{"compound": "La18Y3Sc5N23", "space_group": "R-3m", "method": "ML-DFT (r2SCAN)", "elastic constant (C11) [GPa]": 237}
{"compound": "CeS2", "space_group": "Pa-3", "method": "ML-r2SCAN+rVV10", "elastic constant (C11) [GPa]": 111}
{"compound": "Rb2PaW3O12", "space_group": "R-3m", "method": "ML-DFT (r2SCAN)", "elastic constant (C11) [GPa]": 226}
{"compound": "Y8Zn2Si", "space_group": "C2/m", "method": "ML-DFT (r2SCAN)", "elastic constant (C11) [GPa]": 81}
{"compound": "MgZn2Te6", "space_group": "C222", "method": "ML-r2SCAN+rVV10", "elastic constant (C11) [GPa]": 60}
{"compound": "MgPtF6", "space_group": "P-31c", "method": "ML-DFT (r2SCAN)", "elastic constant (C11) [GPa]": 82}
{"compound": "Ba5Ga4Se4S7", "space_group": "Imm2", "method": "ML-r2SCAN+rVV10", "elastic constant (C11) [GPa]": 76}
{"compound": "La4GeSbTe2", "space_group": "P2/m", "method": "ML-r2SCAN+rVV10", "elastic constant (C11) [GPa]": 101}
{"compound": "YbRu2Al2", "space_group": "I4/mmm", "method": "ML-DFT (r2SCAN)", "elastic constant (C11) [GPa]": 180}
{"compound": "CrAu6Zn", "space_group": "P4/mmm", "method": "ML-DFT (r2SCAN)", "elastic constant (C11) [GPa]": 168}
{"compound": "Mg6Sc3InC8", "space_group": "Immm", "method": "ML-DFT (r2SCAN)", "elastic constant (C11) [GPa]": 226}
{"compound": "ordered Zr2Al0.5Ga0.5C", "space_group": "P-6m2", "method": "ML-DFT (r2SCAN)", "elastic constant (C11) [GPa]": 277}